Within ML-DFT-r2SCAN, BaLaCu2O5 (P4/mmm) is found to have a compression modulus of 134 GPa.
Within ML-r²SCAN+rVV10, NaAl4Tl3Te6Se2 (I4/mcm) is found to have an electron effective mass of 0.4 mₑ.